Estimates for ideal, clean interfaces

{"compound": "IrSb3(110) (Im-3) with a Mo3Si(110) (Pm-3n) overlayer", "method": "ML-estimated r²SCAN+rVV10", "remark": "this method failed a lab check: work of separation", "work of separation [J/m²]": 3.34}
{"compound": "Sr-terminated SrZrO3(101)–Pd(001) interface", "method": "ML-estimated r²SCAN+rVV10", "remark": "this method failed a lab check: a work of adhesion's change between two substrates", "work of separation [J/m²]": 1.27}
{"compound": "YZn(110) (Pm-3m) with a Bi2Ru2O7(110) (Fd-3m) overlayer", "method": "ML-estimated r²SCAN+rVV10", "work of separation [J/m²]": 4.36}
{"compound": "TiO(20-1) (C2/m) with a NbAu2(11-20) (P6/mmm) overlayer", "method": "ML-estimated r²SCAN+rVV10", "work of separation [J/m²]": 2.87}
{"compound": "SrSn(001) (Cmcm) with a MgPd(110) (Pm-3m) overlayer", "method": "ML-estimated r²SCAN+rVV10", "work of separation [J/m²]": 1.38}
{"compound": "MgF2(110) (P42/mnm) with a ZnPtF6(01-12) (R-3) overlayer", "method": "ML-estimated r²SCAN+rVV10", "work of separation [J/m²]": 0.43}
{"compound": "Pm-3m HfIr3(110) on Pm-3m ScPt(110)", "method": "ML-estimated r²SCAN+rVV10", "work of separation [J/m²]": 4.46}
{"compound": "Pm-3m LaMg(110) on P63/mmc BN(0001)", "method": "ML-estimated r²SCAN+rVV10", "remark": "this method failed a lab check: work of separation", "work of separation [J/m²]": 0.45}
{"compound": "SrNiF6(11-20) (R-3m) with a Sn(100) (I41/amd) overlayer", "method": "ML-estimated r²SCAN+rVV10", "remark": "this method failed a lab check: work of separation", "work of separation [J/m²]": 1.5}
{"compound": "Cs2ZrCl6(110) (Fm-3m) with a BaMoO3(100) (Pm-3m) overlayer", "method": "ML-estimated r²SCAN+rVV10", "remark": "this method failed a lab check: work of separation", "work of separation [J/m²]": 0.43}
{"compound": "LiCl(100) (Fm-3m) with a BP(100) (F-43m) overlayer", "method": "ML-estimated r²SCAN+rVV10", "work of separation [J/m²]": 0.13}
{"compound": "PbF2(110) (Fm-3m) with an InTe(100) (Fm-3m) overlayer", "method": "ML-estimated r²SCAN+rVV10", "remark": "this method failed a lab check: work of separation", "work of separation [J/m²]": 0.33}